ML estimates for possibly hypothetical materials (not calculations)

Compound  Space group  Case  Method  Remark  Result
Cl6 Ni1 V1  R3, rhombohedral  -  ML-r²SCAN+U+rVV10  -  hole mass (along c) 8.1 m_e
Mg2 P1 Sb1 Sn1  P2$_{1}$/m, monoclinic  -  ML-r²SCAN with spin–orbit coupling  -  conduction spin splitting coefficient α 0.0000 eV Å
La1 Pd1 Sr1  Cmcm, orthorhombic  -  ML-DFT (r2SCAN)  -  colour CIELAB (L*) 77.2
Pt2ZnGa  P4/mmm  -  ML-DFT (r2SCAN)  -  wavelength (dip in reflectance) 513 nm
Ag3 S3 Y1  P$\bar{3}$1m, trigonal  -  ML-r²SCAN with spin–orbit coupling  -  conduction spin splitting coefficient α 0.0000 eV Å
B8 Ru6 V7  P6/m, hexagonal  -  ML-DFT (r2SCAN)  -  elastic constant (C11) 527 GPa
Er2Ni2Sn  P4/mbm  -  ML-DFT (r2SCAN)  -  lowest plasmon 14.7 eV
V3Mo5  Immm  -  ML-DFT (r2SCAN)  -  resistivity times mean free path along best axis 7.4 ×10⁻¹⁶ Ω m²
Ba1 Ga2 Ni1  Cmcm, orthorhombic  -  ML-DFT (r2SCAN)  -  interband ε2 (1.25 eV) 20.6
Ge1 O1 Sc2  I4$_{1}$/amd, tetragonal  -  ML-r²SCAN+rVV10  -  Young's modulus 167 GPa
Mn1 O4 Sn1  I4$_{1}$md, tetragonal  -  ML-r²SCAN+U  -  Curie Weiss temperature -22 K
trigonal La$_{2}$O$_{2}$Se(0001) with an orthorhombic Ba$_{2}$ZnAs$_{2}$(110) overlayer  -  -  ML-r²SCAN+rVV10 with HSE06 band edges  -  conduction offset (film less substrate) -0.36 eV
Bi1 Ge1 O5 Y1  Pbca, orthorhombic  300 K  ML-DFT (r2SCAN)  -  median speed (heat carriers) 2.36 km/s
Cr2 O9 Y4  P$\bar{3}$c1, trigonal  300 K  ML-DFT (r2SCAN)  -  lattice thermal conductivity in 100 nm grains 4.04 W/(m K)
Fe1 Gd1  Pm$\bar{3}$m, cubic  (100) surface plane  ML-DFT (r2SCAN)  -  tensile surface stress averaged over directions 0.72 N/m
Al2 S8 Zn5  I$\bar{4}$m2, tetragonal  Zn antisite on the Al site, under the most favorable growth conditions for the defect  ML-r²SCAN with HSE06 band edges  further charges may be stable  formation energy with Fermi level at valence band top (charge +1) 1.03 eV
F1 Ge4 K5 O16 Pr4  I$\bar{4}$, tetragonal  -  ML-DFT (r2SCAN)  -  mean sound speed 3.27 km/s
Ag1 Ru2 Sc8  Imm2, orthorhombic  -  ML-DFT (r2SCAN)  -  resistivity times mean free path along best axis 22.9 ×10⁻¹⁶ Ω m²
Mg1 Ni1 Zn4  F$\bar{4}$3m, cubic  -  ML-DFT (r2SCAN)  -  reflectance (450 nm) 68.7 %
As1 B1 V1  I4/mmm, tetragonal  -  ML-DFT (r2SCAN)  -  elastic constant (C12) 98 GPa
YV10Ga3C  Fmm2  -  ML-DFT (r2SCAN)  -  lead of parallel spins over the best other order -19 meV per magnetic atom
Cs4 Mg1 P2  R$\bar{3}$m, rhombohedral  -  ML-r²SCAN+rVV10 shifted to the HSE06 gap  -  efficiency of an ideal solar cell 0.5 μm thick by direct absorption 14.2 %
Al5 Ir4 Mn1  P4/mmm, tetragonal  -  ML-DFT (r2SCAN)  -  sunlight absorbed by an opaque piece 47.7 %
Al5 Mg1 Rh1  P4/mmm, tetragonal  -  ML-DFT (r2SCAN)  -  estimated band gap with spin-orbit coupling 0.00 eV
ordered MgTe$_{0.75}$S$_{0.25}$  Imm2, orthorhombic  300 K  ML-r²SCAN+rVV10  -  lattice thermal diffusivity 6.2 mm²/s
Be1 Cu3 Ge4 Li8  P$\bar{4}$3m, cubic  -  ML-r²SCAN+rVV10  -  states at Fermi level 0.229 per eV per atom
YZr5In6  Immm  -  ML-DFT (r2SCAN)  -  interband ε2 (1 eV) 18.7
Ti4Zn5InHg2Au5  Imm2  -  ML-DFT (r2SCAN)  -  sunlight absorbed by an opaque piece 43.4 %
Bi4 Ca2 Ni1 Pt1  Amm2, orthorhombic  -  ML-r²SCAN+rVV10  -  width of hyperbolic range 0.000 eV
Ba1 V1 Zr3  Pm$\bar{3}$m, cubic  -  ML-DFT (r2SCAN)  -  absorption of a small sphere in water (400 to 700 nm) 14.1 μm²/μm³
Cd28P2Se7S24  R3m  (11-20) surface  ML-DFT (r2SCAN)  -  estimated gap at face 0.98 eV
Ba1 Mg3 Rh1  Cmcm, orthorhombic  -  ML-DFT (r2SCAN)  -  universal anisotropy index 1.21